ML estimates for possibly hypothetical materials:

formula	space group	system	method	remark	result
tribarium silicate	I4/mcm	aluminum substituting for silicon, in the growth that favours it most	ML-r2SCAN with HSE06 band edges	further charges may be stable	defect formation energy E^f for a mid-gap Fermi level -1.32 eV
InP	F-43m	Ce on In's site	an ML model of the study of a defect (r2SCAN+rVV10, against HSE06's band edges)	further charges may be stable	defect formation enthalpy at mid-gap E_F under the growth conditions most favourable to the defect 2.23 eV
BaSnSi3O9	P-6c2	Te on Sn's site, in the growth that favours it most	ML-r2SCAN with HSE06 band edges	further charges may be stable	defect formation energy E^f for a mid-gap Fermi level 0.86 eV
ScZn2AgS4	I-42m	zinc-on-silver antisite defect, in the growth that favours it most	ML-r2SCAN with HSE06 band edges	further charges may be stable	defect formation energy E^f for a mid-gap Fermi level 0.37 eV